Within ML-r²SCAN+rVV10, a cubic Pd (111)/hexagonal Ru (10-11) junction, coincidence cell 2 is found to have a contact potential of 0.2 eV.
a hexagonal Zr (0001)/cubic Nb (111) junction was studied in ML-r²SCAN+rVV10, where its contact potential equals 0.5 eV.
P-3m1 Ni2In3(0001) on R-3m Y2C(0001) was studied in ML-r²SCAN+rVV10, where its contact potential equals 0.3 eV.
a cubic LiGa (110)/tetragonal RuO2 (100) junction was studied in ML-r²SCAN+rVV10, where its contact potential equals -1.8 eV.
a cubic Li (100)/cubic LaPt2 (110) junction was studied in ML-r²SCAN+rVV10, where its contact potential equals -0.5 eV.
Within ML-r²SCAN+rVV10, P4/mmm NbIr(100) on Pm-3m NbRh3(100) is found to have a contact potential of -0.3 eV.
Within ML-r²SCAN+rVV10, a cubic RuAl (110)/monoclinic Pt3Si (10-1) junction is found to have a contact potential of -0.6 eV.
Within ML-r²SCAN+rVV10, a rhombohedral PdCoO2 (01-12)/orthorhombic TiSi (110) junction is found to have a contact potential of 0.9 eV.